These calculated values have been blurred a little, so none is exact

{"formula": "zinc-blende GaAs", "sg": "F-43m", "case": "Cu on Ga's site next to Si on As's site", "xc": "approximate HSE06", "remark": "Cu_Ga–Si_As can rearrange into a lower defect", "ε(-2/-3) − Ev [eV]": 1.32}
{"formula": "sapphire (Al2O3)", "case": "N_O", "xc": "approximate HSE06", "remark": "N_O(+4) may not be converged", "ε(+4/+3) − Ev [eV]": 0.63}
{"formula": "4H-SiC", "case": "(H_i–Mg_Si) defect complex", "xc": "approximate HSE06", "ε(0/-1) − Ev [eV]": 0.97}
{"formula": "monoclinic Ga2O3", "case": "(Li_Ga–Li_Ga) defect complex", "xc": "approximate HSE06", "ε(-1/-3) − Ev [eV]": 2.18}